{"compound": "monoclinic Zn₅SnS₆", "space_group": "C2/m", "method": "ML-HSE06 hybrid DFT", "predicted bandgap [eV]": 2.00}